Q: What does ML-r2SCAN with HSE06 band edges give for a HfRh₃/AlSb(001) Schottky contact (remark: this method failed a lab check)?
A: The Schottky barrier height for electrons is 1.04 eV.

Task: estimate the ML-r2SCANh result for K₂AgInP₂ [Ibam].
Answer: static k value 13.8

Q: What does ML-r2SCAN+rVV10 give for non-crystalline In₀.₅₅Ba₀.₃₁Si₀.₁₄O₁.₄₂ (remark: a learned potential made the glass)?
A: The Young's modulus of elasticity is 65 GPa.

Task: estimate the ML-r2SCAN+rVV10 result for amorphous Ge26Se10Sb15Te49 (remark: a learned potential made the glass).
Answer: Young's modulus of elasticity 22.7 GPa

Task: estimate the ML-r2SCAN with HSE06 band edges result for carbon on the oxygen site (CO) in Mg₃WO₆ [R3̄] (remark: further charges may be stable).
Answer: (0/1+) level relative to the valence band maximum 3.37 eV

Task: estimate the ML-r2SCAN meta-GGA result for ZrZnGa6 [Cmmm].
Answer: bulk modulus K 84 GPa

Q: What does ML-r2SCAN meta-GGA give for Np/H site exchange in Ca₈Np₃H₃Ru₂O₁₅ [P1] (charge: 0)?
A: The close anti-site pair energy is 2.41 eV.

Task: estimate the ML-r2SCAN+rVV10 result for KCdZrTeS₂ [Cmcm].
Answer: ħω_p 2.00 eV

Task: estimate the ML-r2SCAN meta-GGA result for Sc₂YAl₂ [Cmcm].
Answer: shear modulus G 40.5 GPa

Q: What does ML-r2SCAN meta-GGA give for NaMn₄C₄ [I4/m]?
A: The shear modulus G is 62 GPa.

Task: estimate the ML-r2SCAN meta-GGA result for the Tl₂B₂Se₇ (111̄) surface [C2/c].
Answer: surface energy γ 0.12 J m-2

Q: What does ML-r2SCAN meta-GGA give for NbPt [P2/m]?
A: The bulk modulus K is 244 GPa.